Calculated results with some random noise added

approximate HSE06 gives a nearest-neighbor pair of substitutional magnesium on the silicon sublattice and a Ga_Si substitution in 4H-SiC a binding energy (attraction positive) for Ga_Si(-1) + Mg_Si(0) → Ga_Si–Mg_Si(-1) of -0.33 eV. approximate HSE06 gives a single N atom replacing O and a single Sr atom replacing Hf on neighbouring sites in o-HfO2 (space group Pca21) (remark: the host may rearrange around N_O–Sr_Hf(+3)) a binding energy for N_O(+3) + Sr_Hf(0) → N_O–Sr_Hf(+3) of 1.57 eV. approximate HSE06 predicts that the C_Ga-V_Ga pair in wurtzite GaN has an energy lowering upon pairing, C_Ga(+1) + v_Ga(-3) → C_Ga–v_Ga(-2) of 1.99 eV. approximate HSE06 gives Al on the Si sublattice paired with interstitial O at nearest-neighbour distance in diamond cubic Si (space group Fd-3m) a charge-conserving binding energy for Al_Si(-1) + O_i(0) → Al_Si–O_i(-1) of 0.13 eV. approximate HSE06 predicts that a nearest-neighbor pair of substitutional yttrium on the zirconium sublattice and tungsten in place of one hafnium atom in Hf0.5Zr0.5O2 in hafnia's polar orthorhombic form, with Hf and Zr in alternate (001) planes has a complex binding energy for total charge -2 of -0.1 eV.